Predictions of a model fitted to DFT for materials that may not exist:

[ML-r2SCAN+rVV10] GeTe2 [P21/c], temperature: 300: mean lattice thermal conductivity with one isotope of each element at 300 K by the Boltzmann equation in r2SCAN = 0.59 W/(m K)
[ML-r2SCAN+rVV10] Sc2SbS [P63/mmc], (10-10) surface: work function = 4.01 eV
[ML-r²SCAN] Ti3TaIn2As2 [P3m1], (10-10) surface: surface energy = 1.25 J/m²
[ML-r²SCAN] largely disordered Al3Au gate on a-ZrO2, with 7 O/nm² at the interface (remark: a learned potential made the glass; this method failed a lab check): effective work function = 3.52 eV
[ML-r2SCAN+rVV10] CuAu(101) in contact with TiAl-terminated Ti3AlN(111) (remark: this method failed a lab check): work of separation = 3.88 J/m²
[ML-HSE06 + spin-orbit coupling] In0.125Al0.25Ga0.625As/GaAs0.1875P0.8125 on Ge(110) (remark: this method failed a lab check): electron barrier from the first layer into the second = 0.04 eV
[ML-r²SCAN] RbNbO(P2O7) [P21/c]: electronic permittivity = 2.74
[ML-G0W0 with spin-orbit coupling] Br2ClSi [C2/m]: estimated band gap = 7.07 eV
[ML-r2SCAN+rVV10 with HSE06 band edges] 1L-InSe contacted by Sb(0001) (remark: this method failed a lab check): electron barrier = 0.39 eV
[ML-r2SCAN+rVV10 with HSE06 band edges] SeSn [Pnma], point defect Br_{Se}, in the growth that favours it most (remark: further charges may be stable): formation energy with Fermi level in mid gap = 0.33 eV
[ML-r2SCAN+rVV10] GeNa4 [I4/m]: energy of formation = -0.09 eV per atom
[ML-r2SCAN with HSE06 band edges] GeO2 [P4_2/mnm], point defect Al_{Ge}, in the growth that favours it most (remark: further charges may be stable): formation energy with Fermi level in mid gap = 0.31 eV
[an ML model of the study of a defect (r2SCAN, against HSE06's band edges)] CaZrO3 [Pnma], interstitial H (remark: further charges may be stable): defect's formation energy in mid-gap, under the growth that favours it = 0.75 eV
[ML-HSE06] GeSiS3 [P21/c], O on S's site (remark: further charges may be stable): transition level above valence band (+1/0) = 0.09 eV
[ML-r²SCAN] LaO4Ta [P2/c], tantalum–lanthanum anti-site defect pair, charge: 0: energy to exchange two nearby atoms = 4.19 eV
[ML-r²SCAN] nickel-yttrium-aluminum glass (70 at.% Ni, 27 at.% Y and 3 at.% Al) (remark: a learned potential made the glass): density = 7.14 g/cm³